Surrogate-model predictions

compound, theory, remark, ideal work of separation [J m⁻²]
tetragonal Pd₄Se(100)/hexagonal YCuO₂(10-10) stack, ML-predicted r2SCAN+rVV10, this method failed a lab check: work of separation, 1.4
Fm-3m Ni(100) on Pnma SrGd2O4(001), ML-predicted r2SCAN+rVV10, this method failed a lab check: work of separation, 1.47
Amm2 BaTiO3(100) on Pnma Sb2Se3(100), ML-predicted r2SCAN+rVV10, -, 0.51
Pm-3m NbIr3(100) on Pmc21 AlInN2(100) [wurtzite (11-20)], ML-predicted r2SCAN+rVV10, this method failed a lab check: work of separation, 4.34
tetragonal Hf₂Ge(101)/hexagonal BN(0001) stack, ML-predicted r2SCAN+rVV10, this method failed a lab check: work of separation, 0.38
tetragonal Ni₃P(100)/tetragonal Nb₃B₂(110) stack, ML-predicted r2SCAN+rVV10, -, 4.67
Fm-3m LaSb(100) on R3c BiAlO3(11-20), ML-predicted r2SCAN+rVV10, this method failed a lab check: work of separation, 1.44
hexagonal ScB₂(11-20)/orthorhombic SiS₂(010) stack, ML-predicted r2SCAN+rVV10, this method failed a lab check: work of separation, 1.07
rutile RuO₂(110)/tetragonal BaCu₂O₂(001) stack, ML-predicted r2SCAN+rVV10, this method failed a lab check: work of separation, 1.41
tetragonal SrGa₄(101)/hexagonal La(0001) stack, ML-predicted r2SCAN+rVV10, -, 2.87
Cmce CoGe2(201) on P-6m2 NbN(10-11), ML-predicted r2SCAN+rVV10, -, 3.33
orthorhombic Zn₂SnO₄(010) [spinel (110)]/rhombohedral CsGeI₃(11-20) stack, ML-predicted r2SCAN+rVV10, -, 0.46